Rough figures, taken from calculations and perturbed at random.

With the approximate HSE06 functional, the binding energy (positive if they attract) (C_O(+2) + N_O(0) → C_O–N_O(+2)) for the C_O–N_O complex in alpha-Al2O3 works out to 3.44 eV.
As for C on O's site next to La on Hf's site in HfO2 (Pca21), the binding energy (positive if they attract) (C_O(+1) + La_Hf(-1) → C_O–La_Hf(0)) with approximate PBE0 comes out at about 1.02 eV.
Question: For the P_Ge–F_i complex in diamond-cubic Ge (Fd-3m), what is the binding energy (positive if they attract) (P_Ge(+1) + F_i(-1) → P_Ge–F_i(0)) in approximate r2SCAN? Answer: about 0.11 eV.
The binding energy (positive if they attract) (Ga_Zr(-1) + Ti_Zr(-2) → Ga_Zr–Ti_Zr(-3)) that approximate r2SCAN assigns to Ga on Zr's site next to Ti on Zr's site in monoclinic ZrO2 (P21/c) is 0.0 eV.
Note on Sc on Hf's site next to Y on Hf's site in HfZrO4 (Pc, an ordered alloy) (remark: the host may rearrange around Sc_Hf–Y_Hf(+2); the host may rearrange around Sc_Hf(+1); the host may rearrange around Y_Hf(+1)): binding energy (positive if they attract) (Sc_Hf(+1) + Y_Hf(+1) → Sc_Hf–Y_Hf(+2)) with approximate r2SCAN is about 0.1 eV.
Property: binding energy (positive if they attract) (Fermi level at the conduction band's bottom); system: Sc on Mg's site next to a vacancy of O in MgO (Fm-3m); approximate HSE06 value: about 0.66 eV.
The approximate HSE06 value of the binding energy (positive if they attract) (Fermi level at the valence band's top) for the Sn_Si–V_O complex in alpha-quartz SiO2 (P3221) (remark: Sn_Si–v_O(+2) may not be converged) is 0.6 eV.
Evaluating the binding energy (positive if they attract) (Sc_Zr(-1) + v_O(+1) → Sc_Zr–v_O(0)) for the Sc_Zr–V_O complex in monoclinic ZrO2 with approximate HSE06 gives about 0.60 eV.
The table lists the approximate PBE0 binding energy (positive if they attract) (Si_La(+1) + O_i(+1) → Si_La–O_i(+2)) for the Si_La–O_i complex in hexagonal La2O3 as about 0.32 eV.
For the Al_Y–Ge_Y complex in cubic Y2O3, the binding energy (positive if they attract) (Al_Y(+1) + Ge_Y(+1) → Al_Y–Ge_Y(+2)) at the approximate r2SCAN level of theory is about 0.2 eV.
The binding energy (positive if they attract) (Fermi level at the conduction band's bottom) that approximate HSE06 assigns to the Be_B–V_B complex in BN (F-43m) (remark: Be_B–v_B(-4) may not be converged; Be_B–v_B can rearrange into a lower defect; v_B(-3) may not be converged) is -2.81 eV.
System: the Ga_In–Sn_In complex in bixbyite In2O3 (Ia-3); functional: approximate HSE06; binding energy (positive if they attract) (Ga_In(0) + Sn_In(+1) → Ga_In–Sn_In(+1)): -0.36 eV.
In approximate PBE0, the binding energy (positive if they attract) (B_Si(+1) + Si_Hf(+1) → B_Si–Si_Hf(+2)) associated with B on Si's site next to Si on Hf's site in HfSiO4 (I41/amd) (remark: the host may rearrange around B_Si–Si_Hf(+2)) is about 1.47 eV.
The binding energy (positive if they attract) (Ga_Al(0) + Hf_Al(+1) → Ga_Al–Hf_Al(+1)) that approximate r2SCAN assigns to the Ga_Al–Hf_Al complex in sapphire (Al2O3) is about -0.05 eV.
Our approximate PBE0 estimate of the binding energy (positive if they attract) (Mg_Sc(0) + Mg_Sc(+1) → Mg_Sc–Mg_Sc(+1)) for the Mg_Sc–Mg_Sc complex in cubic Sc2O3 (remark: the host may rearrange around Mg_Sc–Mg_Sc(+1); the host may rearrange around Mg_Sc(+1)) is about 0.9 eV.
Using approximate HSE06, we find that the binding energy (positive if they attract) (Fermi level at the valence band's top) for the P_Si–P_Si complex in zircon-type HfSiO4 is about -0.2 eV.
This section concerns the Ca_La–N_O complex in rhombohedral LaAlO3 (R-3c), whose binding energy (positive if they attract) (Ca_La(0) + N_O(+4) → Ca_La–N_O(+4)) in approximate PBE0 is about 2.51 eV.
